Approximate values from a learned model

ML-DFT (r2SCAN) predicts that hexagonal GdInO3 (11-20) has a valence band maximum below the vacuum level of 5.80 eV. ML-DFT (r2SCAN) predicts that Na2BeGe4O8 (0001) (space group R-3m) has a valence band maximum below the vacuum level of 4.34 eV. ML-DFT (r2SCAN) gives a (100)-oriented surface of calcium zinc fluoride Ca3Zn7F20 (space group Cmmm) a valence band maximum below the vacuum level of 8.17 eV. ML-r2SCAN+rVV10 predicts that a (01-15)-oriented surface of mercury scandium sulfide HgSc2S4 (space group R-3m) has a valence band maximum below the vacuum level of 6.11 eV. ML-DFT (r2SCAN) gives a (110)-oriented surface of gadolinium molybdenum oxide Gd2Mo3O12 (space group P2_13) a valence band maximum below the vacuum level of 7.93 eV. ML-r2SCAN+rVV10 predicts that a (001)-oriented surface of rubidium copper vanadium telluride Rb2CuVTe4 (space group Fddd) has a valence band maximum below the vacuum level of 4.09 eV. ML-DFT (r2SCAN) gives the (100) surface of Bi2GeSe4 (space group Pnma) a valence band maximum below the vacuum level of 5.23 eV. ML-r2SCAN+rVV10 predicts that a (110)-oriented surface of potassium copper oxide KCuO (space group I4/mmm) has a valence band maximum below the vacuum level of 2.82 eV. ML-DFT (r2SCAN) gives the (110) surface of Si33C31 (space group P-43m) a valence band maximum below the vacuum level of 5.48 eV. ML-DFT (r2SCAN) predicts that a (112)-oriented surface of calcium vanadium oxide Ca3V2O8 (space group I4_122) has a valence band maximum below the vacuum level of 6.40 eV. ML-r2SCAN+rVV10 gives Ga2SiSe (110) (space group I-42d) a valence band maximum below the vacuum level of 5.23 eV. ML-r2SCAN+rVV10 gives C18H12Cl4 (010) (space group P2_1/c) a valence band maximum below the vacuum level of 5.41 eV. ML-DFT (r2SCAN) predicts that a (10-1)-oriented surface of hafnium bismuth lead oxide HfBi4PbO10 (space group P-1) has a valence band maximum below the vacuum level of 5.12 eV. ML-r2SCAN+rVV10 gives C13H9N3O6S4 (11-4) (space group P-1) a valence band maximum below the vacuum level of 5.57 eV. ML-r2SCAN+rVV10 predicts that Na2N2O4 (11-1) (space group P2_1/c) has a valence band maximum below the vacuum level of 5.93 eV. ML-r2SCAN+rVV10 predicts that the (001) surface of PbBi2S4 (space group Pnma) has a valence band maximum below the vacuum level of 5.68 eV. ML-DFT (r2SCAN) gives the (10-1) surface of Rb2InGaO4 (space group P-1) a valence band maximum below the vacuum level of 3.98 eV. ML-DFT (r2SCAN) predicts that the (10-1) surface of Si16OS31 (space group C2) has a valence band maximum below the vacuum level of 6.25 eV. ML-r2SCAN+rVV10 predicts that GeICl (010) (space group Pca2_1) has a valence band maximum below the vacuum level of 6.56 eV. ML-DFT (r2SCAN) predicts that SrZn2Si3As6 (010) (space group Pna2_1) has a valence band maximum below the vacuum level of 4.61 eV. ML-DFT (r2SCAN) predicts that Sr2HfGeO6 (111) (space group Fm-3m) has a valence band maximum below the vacuum level of 4.96 eV. ML-r2SCAN+U predicts that the (110) surface of RbB3O5 (space group P212121) has a valence band maximum below the vacuum level of 5.50 eV. ML-DFT (r2SCAN) gives a (001)-oriented surface of scandium tantalum tungsten oxide Sc7Ta3W4O30 (space group P-1) a valence band maximum below the vacuum level of 7.82 eV. ML-DFT (r2SCAN) gives the (100) surface of K8Al2O7 (space group Pa-3) a valence band maximum below the vacuum level of 2.38 eV.